Wherever a method is named below, the value is a machine-learned estimate of what it would give, not a calculation or measurement. Some random noise has been added.

At the estimated r2SCAN level, the dopant segregation energy for ScPt3 on Si(111) with Bi occupying one Si site at the interface (remark: an idealized interface) is -1.19 eV.
With exchange and correlation described by estimated r2SCAN, the interface segregation energy (referenced to the dopant inside the semiconductor, negative if the best interface site attracts it) for a single W interstitial at the interface of Si(111) with an overlayer of YIn (remark: an idealized interface) is about -1.1 eV.
Estimated r2SCAN solute segregation energy (energy with the dopant at its preferred interface site less that with it in the semiconductor) for B substituting for Si sitting between the Ir film and the Si(111) surface (remark: an idealized interface): about 0.06 eV.
The bulk-to-interface transfer energy (dopant energy at the best interface site minus that in the semiconductor) obtained with estimated r2SCAN for interstitial Cu at an interface site in the Mo (bcc)/Si(110) stack (remark: an idealized interface) is -1.6 eV.
In the estimated r2SCAN description of the H interstitial at an interface site in the Pt7Cu/SiGe(110) stack (remark: an idealized interface), the segregation energy (dopant energy at the best interface site minus that inside the semiconductor) is -1.7 eV.
With estimated r2SCAN, the dopant segregation energy for C on the Si sublattice at the interface of TiB on Si(001) (remark: an idealized interface) is about -1.20 eV.
Based on estimated r2SCAN, the interfacial dopant segregation energy for amorphous In0.8Nb0.2O1.7 on Si(001) with P on a host lattice site at the interface (remark: an idealized interface; a learned potential made the glass) is estimated at -0.75 eV.
This section concerns ZrMo2 on Ge(111) with one Ga atom in place of a host Ge atom at the interface (remark: an idealized interface), whose segregation energy in estimated r2SCAN is about -0.4 eV.
Estimated bulk-to-interface transfer energy (dopant energy at the best interface site minus that in the semiconductor) for a substitutional Ga atom located at the Si(110)/Re boundary (remark: an idealized interface) (estimated r2SCAN): -1.1 eV.
Within estimated r2SCAN, the energy of segregation (dopant at the optimal interface site minus dopant in the semiconductor) for a single C atom replacing Si at the buried interface of Ta5Si3-covered Si(111) (remark: an idealized interface) comes to about -0.2 eV.
Within the estimated r2SCAN approximation, the segregation energy (energy change on moving the dopant from inside the semiconductor to its most stable interface site) for the Cl_i defect placed at the NbO-on-Si(111) interface (remark: an idealized interface) takes the value -3.6 eV.
What does estimated r2SCAN give for the minimum segregation energy (interface minus semiconductor interior, at the most favourable site) of Hf at an interstitial site at the boundary between Si(111) and a film of Cd (remark: an idealized interface)? -1.68 eV.
The value we adopt for the estimated r2SCAN interfacial segregation energy of one Bi atom in place of a host Si atom where amorphous Y0.6B0.4O1.5 meets Si(001) (remark: an idealized interface; a learned potential made the glass) is -0.50 eV.
As for ScSi on Ge(001) with substitutional Se at the interface (remark: an idealized interface), the interfacial dopant segregation energy with estimated r2SCAN comes out at -3.21 eV.
Property: segregation energy (final minus initial energy as the dopant leaves the semiconductor interior for the best interface site); system: an extra Sc atom between lattice sites at the interface of Si(001) with an overlayer of Pd3B (remark: an idealized interface); estimated r2SCAN value: -3.41 eV.
Estimated r2SCAN | ZrGe2 (C49) on SiGe(110) with a substitutional Be atom at the interface (remark: an idealized interface) | dopant segregation energy | -0.73 eV
With the estimated r2SCAN functional, the segregation energy per dopant atom for interstitial Mn located at the Si(111)/Pd2Ge boundary (remark: an idealized interface) works out to about -1.6 eV.
Using estimated r2SCAN, we find that the energy of segregation (dopant at the optimal interface site minus dopant in the semiconductor) for an extra Mo atom between lattice sites at the amorphous TiZrO4/Ge(001) interface (remark: an idealized interface; a learned potential made the glass) is -1.53 eV.
